Learned estimates of DFT results for possibly hypothetical materials (not calculations):

amorphous Ca0.65Ge0.21Si0.14 alloy by ML-r²SCAN+D3 (remark: a learned potential made the glass) → formation energy per atom -1.3 eV per atom
ZrHf2C3 [Immm] by ML-r²SCAN, quasi-harmonic to first order → average linear CTE at room temperature (r2SCAN) 6 ×10⁻⁶ K⁻¹
GaN(111)A (F-43m) contacted by ZrAl3(001) (I4/mmm) by ML-r²SCAN+rVV10 with HSE06 band edges (remark: this method failed a lab check) → electron barrier height 0.9 eV
Hf3LaN5 [Cmcm] by ML-DFT-r2SCAN → compression modulus 210 GPa
CeCs2F6 [P42/m] by ML-r²SCAN and HSE06 → optical dielectric constant 2.3
In0.1875Al0.5625Ga0.25P/In0.1875Al0.125Ga0.6875As0.0625P0.9375 interface, (001) orientation, at the in-plane lattice constant of GaP by ML-HSE06 + SOC (remark: this method failed a lab check) → valence-band offset (first layer minus the second layer) -0.3 eV
CrAg2CaO5 [I4/mcm], neutral silver vacancy (VAg), Ag-rich by ML-DFT-r2SCAN → formation energy 0.7 eV
GeFCl [Pnma] by ML-r²SCAN+rVV10 → hole eff. mass 2.0 m₀
Hg3AsS4Te [P63mc] by ML-DFT-r2SCAN → static dielectric constant 17
Be2BGeSiN5 [Cc], Cu on Si's site by an ML model of the study of a defect (r²SCAN, against HSE06's band edges, with one trapped carrier's self-interaction removed) (remark: further charges may be stable) → E_form (mid-gap Fermi level, growth conditions favoring the defect) 3.5 eV
CdS(000-1) covered by C49-TiSi2 by ML-DFT-r2SCAN → interfacial energy γ 0.0 J/m^2
a-Te0.61Ge0.28S0.07Sb0.04 by ML-DFT-HSE06 (remark: a learned potential made the glass) → estimated band gap excluding tail states 1.3 eV
Mo2N(001) (I41/amd) grown on AlGaN2(010) (Pmc21) [wurtzite (10-10)] by ML-r²SCAN+rVV10 (remark: this method failed a lab check) → work of interfacial separation 2.4 J/m^2
ZnIr63 [Fmm2] by ML-DFT-r2SCAN → compression modulus 367 GPa
LiPN7 [Cmcm] by ML-BEEF-vdW → formation energy per atom 0.0 eV per atom
ZrPtAuGa2 [P4/nmm] by ML-DFT-r2SCAN → modulus of rigidity 36 GPa
ZnWZr [Amm2], (100)-oriented surface by ML-DFT-r2SCAN → E_ads of OH (r2SCAN) -2.0 eV
TiMgCs2O4 [C2/c], (111)-oriented surface by ML-r²SCAN+rVV10 → γ_surf 0.6 J/m^2
Zn3Ba3Te2O12 [Ia-3d] by ML-DFT-HSE06 → formation energy per atom -1.9 eV per atom
amorphous B66Mg26Si8 oxide by ML-r²SCAN+rVV10 (remark: a learned potential made the glass) → E 57 GPa
CuAu(101) deposited on Na2O(110) by ML-r²SCAN+rVV10 (remark: this method failed a lab check) → work of separation (WoS) 1.1 J/m^2
ordered Ga0.25Al0.75As [P-43m], silicon incorporated on the gallium sublattice (SiGa), at the chemical potential limit most favorable to the defect by ML-r²SCAN with HSE06 band edges (remark: further charges may be stable) → formation energy ΔE_f with the Fermi level at the center of the bandgap 0.3 eV
WNb3Te7Se [R3m] by ML-r²SCAN+rVV10 → estimated energy gap 0.0 eV
CuAlS2(103) (I-42d) contacted by Ta2C(0001) (P-3m1) by ML-r²SCAN+rVV10 with HSE06 band edges (remark: this method failed a lab check) → electron barrier height 1.6 eV
MnSr2KH6 [Amm2] by ML-DFT-r2SCAN → conduction-band effective mass 1.3 m₀
MoZrPaO6 [P-31c] by ML-r²SCAN+U → estimated energy gap 2.6 eV
Pd3Sn2Ge [Pnma], (010) surface by ML-DFT-r2SCAN → electron work function 4.5 eV
AgZnF3 [R-3], interstitial F, in the growth that favours it most by ML-r²SCAN with HSE06 band edges (remark: further charges may be stable) → formation energy ΔE_f with the Fermi level at the center of the bandgap 0.4 eV
strontium yttrium oxide [Cmcm], nitrogen incorporated on the oxygen sublattice (NO) by ML-DFT-HSE06 (remark: further charges may be stable) → (+/0) CTL above the VBM 1.0 eV
PbCu2InCdS4 [P-1] by ML-DFT-HSE06 → optical dielectric constant 8
a-In0.64Ga0.29Ge0.07O1.53 by ML-r²SCAN+rVV10 (remark: a learned potential made the glass) → mass density 6.3 g/cm3
AlCd2RbTe4 [Cmce] by ML-DFT-r2SCAN → optical dielectric constant 6.2